Neural-network predictions for possibly hypothetical materials

We ran ML-DFT-r2SCAN on Sr2RaO3 [Immm, #71] (300 K) and found that its monoisotopic lattice thermal conductivity is 3.15 W m-1 K-1.
We ran ML-r2SCAN with HSE06 band edges on a H interstitial defect (H_i) in AlScMnYO6 [Fmm2, #42] (at the allowed chemical potentials that minimize its formation energy) (remark: further charges may be stable) and found that its formation energy with the Fermi level at midgap is 0.75 eV.